Estimates, from a fitted model

For each compound: ML-estimated lattice constant c [angstroms]; ML-estimated total thermal conductivity [W m⁻¹ K⁻¹]; ML-estimated incompressibility [gigapascals]
As1 Cl6 Li1 (R-3) | 17.58 1.38 14.6
AlC3H3O6 (R-3c) | 9.77 3.07 21.1
molybdenum cobalt silicide (Mo4CoSi) (P4/mcc) | 5.31 13.8 258
CaFeSnP3S12 (R-3) | 16.93 1.40 27.0
As2 O1 Pr1 (P4/nmm) | 10.14 3.81 83
Mo0.15H4W0.85N2O3 (P3_221) | 8.72 1.92 22.8
Ho-Ru-Al compound Ho9.2RuAl3.8 (P6_3/mmc) | 10.23 1.87 62
niobium sulfide (Nb3S4) (R-3) | 6.08 2.97 101
Cs0.8Tl0.2B9H5CBr5 (P4/nmm) | 10.44 1.38 13.5
Nd0.95Ce0.05Br1.37Cl1.63 (P6_3/m) | 4.920 0.80 36.6
SnGeS (P4/nmm) | 9.36 8.4 45.0
Mg-Ga compound Mg3Ga2 (I4/mcm) | 8.39 31.7 51
Nb10O7 (P63/mcm) | 7.47 19.8 242
K0.06Cs1.94TiGe3O9 (P6_3/m) | 9.35 1.77 76
Mg-Sn-Ga compound MgSnGa (P-62m) | 5.43 25.1 49.3
Na8Zn2Ge3 (R3c) | 20.70 1.02 24.3
sodium copper antimonide (NaCuSb) (P4/nmm) | 10.26 13.5 36.6
BaGaSnH (P3m1) | 4.852 3.63 41.9
Zr-Cu-Nb compound Zr3Cu2Nb (P4mm) | 9.15 19.2 114
iron cobalt nickel germanide (Fe3.155Co0.116Ni0.029Ge) (P6_3/mmc) | 5.41 11.7 136
TbZrGe (P4/nmm) | 8.70 10.2 85
Br5 H4 Mo2 Sb6 Se4 (R-3) | 14.20 0.96 22.1
dysprosium vanadium ruthenium oxide (DyVRuO) (P4/nmm) | 7.84 7.8 156
SrNi2Zn3 (P6/mmm) | 4.358 34.9 80